Approximate values: calculated results with some random noise added.

Estimated separation work for the P-6m2 LiPd (10-10)/P4<sub>1</sub>2<sub>1</sub>2 SiO<sub>2</sub> (100) interface (remark: this method failed a lab check: work of separation) (approximate r2SCAN+rVV10): about 2.96 J m⁻².
Here the E<sub>bind</sub> for F<sub>O</sub><sup>+</sup> + La<sub>Al</sub><sup>0</sup> ⇌ (F<sub>O</sub>-La<sub>Al</sub>)<sup>+</sup> (> 0 is attractive) for F on O's site next to La on Al's site in alpha-Al2O3 (R-3c) is given by approximate r2SCAN as about 0.09 eV.
For migration of the germanium interstitial in garnet Al<sub>5</sub>Y<sub>3</sub>O<sub>12</sub> (doubly positive), we find the approximate r2SCAN E<sub>m</sub> along [1 1 -1] to be 0.95 eV.
The separation work obtained with approximate r2SCAN+rVV10 for the Cmcm TaB (001)/P6<sub>3</sub>/mmc MoTe<sub>2</sub> (0001) interface (remark: this method failed a lab check: work of separation) is about 1.3 J m⁻².
Question: For the tin-boron pair (Sn<sub>Si</sub>–B<sub>Si</sub>) in Si, what is the E<sub>bind</sub> for neutral defects (> 0 is attractive) in approximate HSE06? Answer: about 0.62 eV.
Note on migration of the silver interstitial in polar orthorhombic HfO<sub>2</sub> (net charge 0, unpaired electrons: 1): E<sub>m</sub> along [0 0 1] with approximate HSE06 is 1.49 eV.
The approximate HSE06 data give the E<sub>m</sub> along [0 0 1] for migration of the hydrogen interstitial in α-quartz SiO<sub>2</sub> (singly negative) as about 0.1 eV.
Approximate r2SCAN predicts the energy at the Al site in bulk AlAs relative to the main interface site for the Sn-for-Al or Sn-for-Ga substitution at the heterointerface of AlAs on (001)-oriented GaAs (1.56 × 10¹⁴ atoms per square centimeter) to be about 0.0 eV.
Applied to a bilayer with SrFI on top of HfSe<sub>3</sub> (remark: this method failed a lab check: barrier for holes), approximate r2SCAN+rVV10 with HSE06 band edges gives the band offset VBM(HfSe<sub>3</sub>) − VBM(SrFI) as 1.53 eV.
The table lists the approximate HSE06 with spin–orbit coupling band offset VBM(In<sub>0.0625</sub>Al<sub>0.9375</sub>As<sub>0.25</sub>P<sub>0.75</sub>) − VBM(AlAs) for the In<sub>0.0625</sub>Al<sub>0.9375</sub>As<sub>0.25</sub>P<sub>0.75</sub>/AlAs interface (substrate: GaAs(110)) as about -0.18 eV.
For the band offset VBM(AlAs<sub>0.9375</sub>Sb<sub>0.0625</sub>) − VBM(GaAs<sub>0.8125</sub>Sb<sub>0.1875</sub>) for the AlAsSb (6.25% Sb)/GaAsSb (18.75% Sb) interface (substrate: GaAs(001)), the approximate HSE06 with spin–orbit coupling value is about -0.62 eV.
Next is migration of the iron interstitial in θ-Al<sub>2</sub>O<sub>3</sub> (singly positive, unpaired electrons: 3), where approximate HSE06 puts the E<sub>m</sub> along [0 1 0] at 0.3 eV.
Next is HgI2 on GaS (remark: this method failed a lab check: barrier for holes), where approximate r2SCAN+rVV10 with HSE06 band edges puts the band offset VBM(GaS) − VBM(HgI<sub>2</sub>) at about -0.3 eV.
Q: What is the approximate r2SCAN+rVV10 with HSE06 band edges band offset VBM(WSSe) − VBM(LaOBr) for a bilayer with LaOBr on top of WSSe (remark: this method failed a lab check: barrier for holes)? A: 2.08 eV.
The approximate HSE06 data give the (0/-) acceptor level below the conduction band for the magnesium-magnesium pair (Mg<sub>Ga</sub>–Mg<sub>Ga</sub>) in beta-Ga<sub>2</sub>O<sub>3</sub> as 3.7 eV.
The table lists the approximate r2SCAN bulk-to-interface segregation energy ΔE<sub>seg</sub> (GaN bulk reference) for Zn in place of Al or Ga at the interface of AlN on GaN(0001) (2.85×10¹⁴ per cm²) as -0.03 eV.
